Surrogate-model predictions

With ML-r2SCAN+rVV10, we obtain for Au(001) on NbSi2(0001) (C40 structure) (remark: this method has passed no lab check, and failed one on pairs that react) an interfacial work of separation of 2.85 J m-2.
Calculations on LaInO3(110) (Pnma) with a Ti2GaN(0001) (P63/mmc) overlayer with ML-r2SCAN+rVV10 (remark: this method failed a lab check: work of separation) yield an interfacial work of separation of 3.93 J m-2.
Calculations on R-3m PdCoO2(01-12) on P63/mmc Re(10-10) with ML-r2SCAN+rVV10 yield an interfacial work of separation of 3.18 J m-2.
Calculations on K2S(111) (Fm-3m) with a TaB2(0001) (P6/mmm) overlayer with ML-r2SCAN+rVV10 (remark: this method failed a lab check: work of separation) yield an interfacial work of separation of 0.54 J m-2.